Machine-learning estimates, not calculations

We ran estimated HSE06 hybrid DFT on the C$_\text{Hf}$–F$_\text{O}$ center in ferroelectric orthorhombic HfO$_{2}$ (remark: shallow levels aren't counted) and found that its double donor level (2+/1+) below E$_{c}$ is 5.23 eV.